Estimated by a model fitted to DFT

θ-Al2O3 in C2/m, #12, tantalum diffusing interstitially, charge state +3
functional: ML-estimated DFT-r2SCAN
migration barrier: 1.62 eV

zinc blende GaAs in F-43m, #216, arsenic-vacancy-assisted migration of arsenic-site phosphorus, charge state -2
functional: estimated DFT-r2SCAN
migration barrier: 2.57 eV

Sc2O3 in Ia-3, I migration by the interstitial mechanism, bixbyite, charge +3
functional: ML-estimated DFT-r2SCAN
migration barrier: 1.99 eV

GaN in P63mc, Ta migration by the interstitial mechanism, wurtzite, charge 0
functional: ML-predicted DFT-r2SCAN
migration barrier: 1.23 eV

zinc blende AlAs in F-43m, #216, calcium diffusing interstitially, charge state +2
functional: ML-DFT-r2SCAN
migration barrier: 1.51 eV

rutile TiO2 in P42/mnm, #136, cobalt diffusing interstitially, charge state +2
functional: ML-DFT-HSE06
migration barrier: 0.74 eV

tetragonal ZrO2 in P42/nmc, #137, titanium diffusing interstitially, charge state +4
functional: ML-estimated DFT-r2SCAN
migration barrier: 2.51 eV

fcc Pt in Fm-3m, #225, fluorine diffusing interstitially
functional: ML-DFT-r2SCAN
migration barrier: 1.16 eV

HfO2 in P21/c, N migration by the interstitial mechanism, monoclinic, charge +3
functional: ML-estimated DFT-r2SCAN
migration barrier: 1.55 eV

bulk 2H-WS2 in P63/mmc, #194, silicon diffusing interstitially, charge state 0
functional: ML-estimated DFT-HSE06
migration barrier: 0.9 eV

3C-SiC in F-43m, #216, ruthenium diffusing interstitially, charge state +4
functional: ML-DFT-r2SCAN
migration barrier: 3.48 eV

Si in Fd-3m, Cr migration by the vacancy mechanism, diamond-cubic, on Si's site, paired with a vacancy of Si, charge +1
functional: estimated DFT-HSE06
migration barrier: 1.6 eV

zinc blende GaP in F-43m, #216, manganese diffusing interstitially, charge state +1
functional: estimated DFT-HSE06
migration barrier: 0.81 eV

cuprite Cu2O in Pn-3m, #224, cobalt diffusing interstitially, charge state +2
functional: ML-predicted DFT-HSE06
migration barrier: 0.64 eV

β-Ga2O3 in C2/m, #12, palladium diffusing interstitially, charge state +2
functional: estimated DFT-HSE06
migration barrier: 0.84 eV

CdTe in F-43m, S migration by the interstitial mechanism, zinc-blende, charge +1
functional: estimated DFT-r2SCAN
migration barrier: 0.54 eV

hexagonal La2O3 in P-3m1, #164, lutetium diffusing interstitially, charge state +3
functional: ML-predicted DFT-HSE06
migration barrier: 1.49 eV

LaAlO3 in R-3c, Au migration by the interstitial mechanism, rhombohedral, charge +1
functional: ML-estimated DFT-r2SCAN
migration barrier: 1.12 eV

wurtzite AlN in P63mc, #186, nitrogen-vacancy-assisted migration of nitrogen-site phosphorus, charge state +3
functional: ML-predicted DFT-HSE06
migration barrier: 3.28 eV

hcp Ru in P63/mmc, #194, ruthenium-vacancy-assisted migration of ruthenium-site tungsten
functional: ML-estimated DFT-r2SCAN
migration barrier: 2.45 eV

rutile GeO2 in P42/mnm, #136, germanium-vacancy-assisted migration of germanium-site indium, charge state -5
functional: ML-estimated DFT-HSE06
migration barrier: 2.51 eV